Estimates, from a fitted model

# ML-estimated melting point [K]; ML-estimated bulk modulus [GPa]; ML-estimated Debye temperature [K]
Cu2CZrN4 is 1500 114 353
Br6Cs3Pr is 1000 13.2 115
I6K3La is 830 11.2 116
Cd3SbCl9 is 640 21.5 169
In3Pd12Ta is 1600 171 290
B3Nb5 is 2900 247 621
Ge6Si2Ti3Zr10 is 2300 129 396
Cr0.92Fe0.08 is 1900 179 594
LaPd2 is 1600 108 218
Ge5MgS12Tl2 is 930 27.9 226
CaGeO5Zr is 1900 112 489
Cl3EuTl is 890 26.8 160
Pb2GeO4 (lead orthogermanate) is 1100 36.2 224
As2LiS6Sb is 700 22.0 216
K2O3Ti is 1300 53 368
CrFe2 is 1600 187 507